Estimates, from a fitted model

# ML-estimated elastic constant C11 [GPa]; ML-estimated Debye temperature [K]; ML-estimated elastic modulus [GPa]; ML-estimated melting temperature T_m [K]; ML-estimated shear modulus μ [GPa]
P0.08N1.92, 5.8 137 5.8 120 2.28
Mg0.15Ni1.85SiO4, 291 664 221 1900 86
Ia-3d Zn0.6075Mn1.8225Fe0.47Ca0.12Co1.98Si3O12, 270 601 182 1500 72
Y2Li3P3, 133 452 112 1800 47.7
Al23Co23Pd54, 217 330 178 1500 63
SiGa0.75C0.25, 165 469 150 1000 61
Zr3Yb, 111 238 87 1500 33.2
Cr0.9Fe0.1, 343 571 282 1900 110
HgFe2La2, 79 183 59 1100 21.2
Co0.61V0.39, 276 424 212 1400 78
Na15Bi2.8Pb1.2, 29.2 187 22.4 820 9.4
R-3c FeCS3, 101 309 59 990 22.8
Bi12Ru4La, 123 173 83 1000 31.1
Rb0.5Tl0.5CdF3, 95 241 56 1000 21.8
Gd4Eu3S9, 114 268 86 1900 34.2
Tb3Mg2Mn3Si, 110 277 95 1300 38.5